Values estimated by a neural network for known or invented materials:

Within ML-r2SCAN with HSE06 band edges, the Ta2Se/4H-SiC(0001) interface (remark: this method failed a lab check) is found to have an electron barrier of 0.8 eV.

Sr2GeO3 (Pbcn) was studied in ML-r2SCAN, where its energy of formation equals -2.5 eV/atom.

amorphous Al0.35Ta0.32La0.18Si0.15O1.895 was studied in ML-r2SCAN (remark: a learned potential made the glass), where its formation energy equals -3.2 eV/atom.

Within ML-r2SCAN, the (110) surface of L12 ZnCu3 is found to have a work function of 4.5 eV.

Mg migration by the vacancy mechanism in MgSO4 (P21/c) (charge: 2, path: the easiest) was studied in ML-r2SCAN on a learned potential's paths, where its migration barrier equals 1.6 eV.

Within ML-r2SCAN, the (010) surface of Ba2Ta2O7 (Cmc21) is found to have an ionization energy of 7.0 eV.

Y4MnGe8 (Pmm2) was studied in ML-r2SCAN, where its energy of formation equals -0.6 eV/atom.

The (001) surface of RbTaB5MoO12 (P-1) (from the bulk band edges) was studied in ML-r2SCAN, where its ionization energy equals 3.9 eV.

Within ML-r2SCAN, Al3Pt/a-SiO2 (remark: a learned potential made the glass) is found to have a unrelaxed work of separation of 0.9 J/m².

the lutetium tantalate (010)/rhombohedral gallium oxide (10-11) interface was studied in ML-r2SCAN+rVV10 with HSE06 band edges, where its valence offset (film less substrate) equals 0.1 eV.

Ba3PtGa (P-4m2) was studied in ML-r2SCAN+rVV10, where its predicted band gap equals 0.0 eV.

ZrTiNbN4 (P2/m) was studied in ML-PBEsol, where its shear modulus equals 157 GPa.